## Pb2LaRbCl6 (lead lanthanum rubidium chloride) [No. 146]
ML-r²SCAN results
r2SCAN gap without SOC: 3.34 eV

## Na4Ag2SbP [No. 38]
ML-r²SCAN results
r2SCAN gap without SOC: 0.92 eV

## YAgTeO [No. 166]
ML-r²SCAN results
r2SCAN gap without SOC: 1.49 eV

## ZrIrSb (zirconium iridium antimonide) [No. 216]
ML-r²SCAN results
r2SCAN gap without SOC: 1.55 eV

## C14H26Cl4Hg2N2O4P2S2 [No. 2]
ML-r²SCAN results
r2SCAN gap without SOC: 2.85 eV

## Sr8Ca7AuO16 [P-1]
ML-r²SCAN results
r2SCAN gap without SOC: 0.99 eV

## LiYBe2S4 (lithium yttrium beryllium sulfide) [No. 10]
ML-r²SCAN results
r2SCAN gap without SOC: 2.05 eV

## BaGaF5 [C2/c]
ML-r²SCAN results
r2SCAN gap without SOC: 6.92 eV